formula & symmetry & case & functional & remark & formation energy with the Fermi level at midgap [eV] \\
\hline
Li3TaS4 & P-43m, cubic & N replacing S, in the growth that favours it most & ML-r2SCAN+rVV10 with HSE06 band edges & further charges may be stable & 2.47 \\
ordered Sn0.5Ge0.5O2 & Cmmm, orthorhombic & Ta replacing Sn, in the growth that favours it most & ML-r2SCAN with HSE06 band edges & further charges may be stable & -1.19 \\